Estimates for ideal, clean interfaces

Within ML-r2SCAN+rVV10, a Hf(0001) coating on CrB-structured VB(111) (remark: this method has passed no lab check, and failed one on pairs that react) is found to have a W_sep of 4.64 J/m2. Cmcm LaRh(111) grown on Pm-3m LaMg(100) was studied in ML-r2SCAN+rVV10, where its W_sep equals 1.96 J/m2. Fd-3m PrMg2(100) grown on Pnma PtSi(100) was studied in ML-r2SCAN+rVV10, where its W_sep equals 3.24 J/m2. Within ML-r2SCAN+rVV10, Fm-3m Ni(100) grown on Ibam Ti6Ge5(010) is found to have a W_sep of 4.02 J/m2. P-3m1 Ni2In3(01-11) on P63mc GaN(10-10) was studied in ML-r2SCAN+rVV10 (remark: this method failed a lab check: work of separation), where its W_sep equals 1.54 J/m2. Fm-3m Ba2MgWO6(100) grown on P4/nmm AgLaOS(102) was studied in ML-r2SCAN+rVV10, where its W_sep equals 1.38 J/m2. Within ML-r2SCAN+rVV10, P63/mmc Ta4AlC3(0001) on I4/mmm NbGa3(101) is found to have a W_sep of 3.97 J/m2. Within ML-r2SCAN+rVV10, Pm-3m Ti3AlN(100) grown on Pn-3m Cu2O(110) (remark: this method failed a lab check: work of separation) is found to have a W_sep of 3.09 J/m2. a Pb(001) coating on ilmenite-structured ZnTiO3(0001) was studied in ML-r2SCAN+rVV10 (remark: this method failed a lab check: a work of adhesion's change between two substrates), where its W_sep equals 0.59 J/m2. Within ML-r2SCAN+rVV10, Fm-3m Ir(111) grown on P6_3/m Nb3Se4(10-10) is found to have a W_sep of 2.34 J/m2. Within ML-r2SCAN+rVV10, Pm-3m MgAu(100) grown on Fm-3m NbN(100) is found to have a W_sep of 2.32 J/m2. C2/c LaNbO4(010) grown on I4_1/amd LuPO4(110) was studied in ML-r2SCAN+rVV10, where its W_sep equals 1.05 J/m2. P6_422 TaSi2(10-11) grown on I4/mcm Ta5Si3(110) was studied in ML-r2SCAN+rVV10, where its W_sep equals 4.4 J/m2. Fm-3m LaSb(100) grown on P6/mmm HfB2(0001) was studied in ML-r2SCAN+rVV10, where its W_sep equals 2.58 J/m2. Within ML-r2SCAN+rVV10, R-3m PtCoO2(0001) grown on F-43m NdPdBi(110) (remark: this method failed a lab check: work of separation) is found to have a W_sep of 3.95 J/m2. Pm-3n Nb3Au(110) grown on P6_3/mmc Mg(0001) was studied in ML-r2SCAN+rVV10, where its W_sep equals 2.63 J/m2. P6/mmm ThNi2(10-10) grown on Fd-3m ZrW2(110) was studied in ML-r2SCAN+rVV10, where its W_sep equals 5.34 J/m2. Pm-3m HoTl(110) on I4/mmm Y2BiO2(101) was studied in ML-r2SCAN+rVV10, where its W_sep equals 1.6 J/m2. P6/mmm YGa2(11-20) on F-43m GaAs(111)B was studied in ML-r2SCAN+rVV10 (remark: this method failed a lab check: work of separation), where its W_sep equals 1.94 J/m2. P4/mbm YB4(001) grown on P-3m1 Hf2N2S(01-11) was studied in ML-r2SCAN+rVV10 (remark: this method failed a lab check: work of separation), where its W_sep equals 1.7 J/m2. Fm-3m LaH2(110) on F-43m InP(100) was studied in ML-r2SCAN+rVV10 (remark: this method failed a lab check: work of separation), where its W_sep equals 1.95 J/m2. an Al(001) coating on lithium niobate-structured LiNbO3(11−20) was studied in ML-r2SCAN+rVV10 (remark: this method failed a lab check: a work of adhesion's change between two substrates), where its W_sep equals 1.2 J/m2. P6/mmm TaB2(10-12) grown on Im-3m Na(100) was studied in ML-r2SCAN+rVV10, where its W_sep equals 1.43 J/m2. Within ML-r2SCAN+rVV10, P2_1/c Pb2O3(100) grown on Pnma YScO3(100) is found to have a W_sep of 1.02 J/m2. C2/c SrGa4O7(100) grown on C2/c CaGa4O7(100) was studied in ML-r2SCAN+rVV10, where its W_sep equals 2.77 J/m2. a Ti(0001) coating on anti-CdI2-structured Ta2C(01−12) was studied in ML-r2SCAN+rVV10 (remark: this method has passed no lab check, and failed one on pairs that react), where its W_sep equals 4.39 J/m2. P63/mmc TaS2(0001) on Fm-3m Pt(111) was studied in ML-r2SCAN+rVV10, where its W_sep equals 1.64 J/m2. Fm-3m Pd(110) grown on Pm-3n Mo3Ge(100) was studied in ML-r2SCAN+rVV10, where its W_sep equals 4.79 J/m2. Within ML-r2SCAN+rVV10, P6_3/mmc MnBi(10-10) grown on Fm-3m ThN(111) is found to have a W_sep of 1.82 J/m2. Within ML-r2SCAN+rVV10, Cmcm CaAg(111) grown on Pm-3m ScAl3(110) is found to have a W_sep of 1.68 J/m2. an Al(111) coating on CuAl2-structured Ta2Si(101) was studied in ML-r2SCAN+rVV10 (remark: this method has passed no lab check, and failed one on pairs that react), where its W_sep equals 3.15 J/m2. Within ML-r2SCAN+rVV10, P6_3mc Ru7B3(0001) grown on Fm-3m DyH2(111) is found to have a W_sep of 3.49 J/m2.